Surrogate-model predictions

When hexagonal HfB2 (11-20) grown on cubic TbHg (111) is calculated with surrogate r2SCAN+rVV10, the interface separation energy is 3.2 J m-2.
We ran surrogate r2SCAN+rVV10 on hexagonal Ta3AlC2 (0001) grown on tetragonal K2PtCl4 (100) (remark: this method failed a lab check: work of separation) and found that its interface separation energy is 0.8 J m-2.
We ran surrogate r2SCAN+rVV10 on I4/mcm Zr2Ni(101) on Fm-3m Ni(110) and found that its interface separation energy is 4.6 J m-2.
We ran surrogate r2SCAN+rVV10 on cubic TaC (100) grown on tetragonal CuAlSe2 (110) (remark: this method failed a lab check: work of separation) and found that its interface separation energy is 0.8 J m-2.
When trigonal Ni2In3 (0001) grown on hexagonal Cr2AlC (0001) is calculated with surrogate r2SCAN+rVV10, the interface separation energy is 3.3 J m-2.
When cubic LaCd (110) grown on B2 ThTe (110) is calculated with surrogate r2SCAN+rVV10, the interface separation energy is 1.8 J m-2.
We ran surrogate r2SCAN+rVV10 on hexagonal MgTe (10-10) grown on rhombohedral AgScO2 (01-12) and found that its interface separation energy is 0.7 J m-2.
When hexagonal MoC (11-20) grown on tetragonal Sn (110) is calculated with surrogate r2SCAN+rVV10, the interface separation energy is 2.4 J m-2.
When face-centered cubic Rh (110) grown on tetragonal TlInSe2 (100) is calculated with surrogate r2SCAN+rVV10 (remark: this method failed a lab check: work of separation), the interface separation energy is 1.8 J m-2.
We ran surrogate r2SCAN+rVV10 on Sc(0001) on CoSi(110) (FeSi structure) (remark: this method has passed no lab check, and failed one on pairs that react) and found that its work of interfacial separation per unit area is 3.6 J m-2.
We ran surrogate r2SCAN+rVV10 on P63/mmc NbSe2(0001) on P42/mnm GeO2(110) (remark: this method failed a lab check: work of separation) and found that its interface separation energy is 0.3 J m-2.
When hexagonal Ho (10-10) grown on cubic TiN (100) is calculated with surrogate r2SCAN+rVV10, the interface separation energy is 2.4 J m-2.